ML estimates for real and hypothetical materials (not calculations)

ML-r2SCAN+rVV10 predicts that SnAuCuSe3 (P-4) has an atomization energy per atom of 3.46 eV per atom.